Machine-learned estimates follow: all values approximate what the named method would give, and none is a calculation or measurement. Some random noise has been added.

With the ML-estimated hybrid DFT (HSE06) functional, the binding energy (positive means attraction) for neutral defects for a Cr–F defect pair (CrSi–FO) in alpha-quartz silica (No. 154) works out to 5.2 eV.
In this work, the binding energy (positive if they attract) (between neutral defects) for a Fe–Na defect pair (Fe_i–Na_i) in c-BN at the ML-estimated hybrid DFT (HSE06) level is 3.3 eV.
At the ML-estimated hybrid DFT (HSE06) level, the binding energy (positive if they attract) (between neutral defects) for the (As_Se + Ta_Zn) complex in zinc-blende ZnSe (F-43m) is about 2.90 eV.
Going by ML-estimated hybrid DFT (HSE06), the binding energy (positive if they attract) (between neutral defects) for Ta at an interstitial site adjacent to a substitutional Be impurity at the W site in 2H-tungsten diselenide (P63/mmc) should be 4.5 eV.
ML-estimated hybrid DFT (HSE06) | the P_O-In_Ge associate in rutile germania (P4_2/mnm, #136) | binding energy (positive if they attract) (between neutral defects) | 1.70 eV
Checked the ML-estimated hybrid DFT (HSE06) pair binding energy for MoSe$_2$ monolayer with an added ruthenium atom on top of the layer sitting right next to gold occupying one Mo site (remark: all defects neutral) and got about 3.5 eV.
For Ca on Al's site next to interstitial vanadium in theta-Al2O3 (C2/m), we find the ML-estimated hybrid DFT (HSE06) binding energy (energy released on pairing) for neutral defects to be 6.3 eV.
Checked the ML-estimated hybrid DFT (HSE06) binding energy (positive if they attract) (between neutral defects) for a nearest-neighbor H_i–Nb_i pair in cuprite (Cu2O) and got about 1.4 eV.
The ML-estimated hybrid DFT (HSE06) result for the binding energy (positive if they attract) (between neutral defects) of a pair made of carbon replacing boron and titanium replacing boron in cubic BAs (F$\bar{4}$3m) is about 1.3 eV.
Our ML-estimated hybrid DFT (HSE06) estimate of the binding energy (positive if they attract) (between neutral defects) for Bi on C's site next to interstitial B in 3C-SiC (F-43m) is about -0.3 eV.
Note that the ML-estimated hybrid DFT (HSE06) pair binding energy (neutral pair from neutral constituents, positive if bound) for an aluminum–chlorine defect pair (AlTi–ClO) in anatase titania (I4_1/amd, #141) is 3.98 eV.
With ML-estimated hybrid DFT (HSE06), the pair binding energy (neutral defects, positive means attraction) for a Hf interstitial defect adjacent to Al-site Be in rhombohedral perovskite LaAlO3 is about 8.2 eV.
